Surrogate-model predictions

| Crystal | Space group | System | Theory | Remark | Result |
|---|---|---|---|---|---|
| ordered Hf0.5Zr0.5O2 | Pc | Cu atom occupying a Hf lattice site paired with a Ti atom occupying a Hf lattice site, alloy in an ordered configuration | ML-predicted HSE06 hybrid DFT | shallow levels aren't counted | transition level above valence band (-4/-5) 5.54 eV |
| rhombohedral perovskite LaAlO3 | - | Ti atom occupying an Al lattice site paired with a La-site vacancy | ML-predicted HSE06 hybrid DFT | - | binding energy (positive if they attract) (Ti_Al(+1) + v_La(0) → Ti_Al–v_La(+1)) 0.23 eV |
| zinc-blende GaP | F-43m | diffusion of Ga-site Be via Ga vacancies, -4 charge state | ML-predicted r2SCAN meta-GGA | - | migration barrier 2.05 eV |
| MoS2 | P63/mmc | Sc migration by the interstitial mechanism, bulk 2H, charge +1 | ML-predicted r2SCAN meta-GGA | - | migration barrier 1.47 eV |